Calculated results with some random noise added

| formula | symmetry | case | method | remark | result |
|---|---|---|---|---|---|
| theta-Al2O3 | C2/m | nearest-neighbour pair of the F-on-O substitution and Hf occupying one Al site | approximate HSE06 | - | neutral binding energy 1.33 eV |
| wurtzite ZnO | P63mc | substitutional silicon on the zinc sublattice beside chlorine in place of one oxygen atom | approximate HSE06 | - | binding energy (positive if they attract) (between neutral defects) -1.76 eV |
| monoclinic ZrO2 | P21/c | first-neighbour pair formed by C at a site normally held by O and the Ti-on-Zr substitution | approximate HSE06 | the host may rearrange around C_O–Ti_Zr(+6); C_O–Ti_Zr(+6) may not be converged; C_O(+6) may not be converged | energy released by the reaction C_O(+6) + Ti_Zr(0) → C_O–Ti_Zr(+6) 0.73 eV |
| 4H-SiC | - | chlorine at a carbon site next to phosphorus replacing a silicon atom | approximate HSE06 | Cl_C–P_Si(+4) may not be converged | binding energy (positive if they attract) (Cl_C(+3) + P_Si(+1) → Cl_C–P_Si(+4)) -2.14 eV |
| rhombohedral LaAlO3 | - | magnesium substituting for aluminum paired with a vacant oxygen site | approximate HSE06 | - | neutral-state association energy 4.29 eV |
| β-Si3N4 | - | C_Si-Ti_Si pair | approximate HSE06 | some electrons of C_Si–Ti_Si(-4) may be the host's own; C_Si–Ti_Si(-4) may not be converged | binding energy (positive if they attract) (C_Si(-2) + Ti_Si(-2) → C_Si–Ti_Si(-4)) -0.19 eV |
| α-quartz SiO2 | P3221 | Ga_Si substitution paired with interstitial H | approximate HSE06 | - | charge-conserving binding energy for Ga_Si(0) + H_i(+1) → Ga_Si–H_i(+1) 0.51 eV |
| polar orthorhombic HfO2 | Pca21 | carbon in place of one oxygen atom next to a Si_Hf substitution | approximate HSE06 | the host may rearrange around C_O(+4) | complex binding energy for total charge +4 2.84 eV |
| bixbyite In2O3 | Ia-3 | 1NN complex of Mg substituting for In with Zn occupying one In site | approximate HSE06 | - | binding energy (positive if they attract) (between neutral defects) 1.69 eV |
| bulk 2H-WSe2 | - | nearest-neighbor pair of the Se vacancy and Cl replacing a Se atom | approximate HSE06 | - | E_B (neutral) 0.68 eV |
| diamond cubic Si | - | nearest-neighbour configuration of Sb at a site normally held by Si and Sb occupying one Si site | approximate HSE06 | - | charge-neutral pair binding energy -0.38 eV |
| β-Ga2O3 | C2/m | substitutional S on the O site paired with Zr occupying one Ga site at nearest-neighbour distance | approximate HSE06 | - | binding energy (positive if they attract) (S_O(0) + Zr_Ga(+1) → S_O–Zr_Ga(+1)) -1.03 eV |
| wurtzite BeO | - | B on the Be sublattice next to a vacant Be site | approximate HSE06 | some electrons of B_Be–v_Be(-5) may be the host's own; B_Be–v_Be(-5) may not be converged | fixed-charge binding energy for B_Be(-3) + v_Be(-2) → B_Be–v_Be(-5) -1.96 eV |
| wurtzite GaN | - | tin replacing a gallium atom beside substitutional carbon on the gallium sublattice | approximate HSE06 | - | energy gain upon C_Ga(+1) + Sn_Ga(+1) + 2 e⁻ → C_Ga–Sn_Ga(0) 1.96 eV |
| cubic ZnSe | - | substitutional Li on the Zn site directly beside Li substituting for Zn | approximate HSE06 | - | binding energy of the 0 complex 0.48 eV |
| diamond | - | 1NN complex of one S atom in place of a host C atom with the S-on-C substitution | approximate HSE06 | S_C–S_C(+3) may not be converged | binding energy (positive if they attract) (S_C(+1) + S_C(+2) → S_C–S_C(+3)) -1.94 eV |